Estimated by a model fitted to DFT

[estimated HSE06 hybrid DFT] monoclinic HfO2 (P21/c), vacancy of Hf next to interstitial Cu (remark: shallow levels aren't counted): transition level above valence band (+1/-1) = 1.42 eV
[estimated HSE06 hybrid DFT] SiC (F-43m), Bi migration by the vacancy mechanism, 3C, on C's site, paired with a vacancy of C, charge -2: migration barrier = 4.67 eV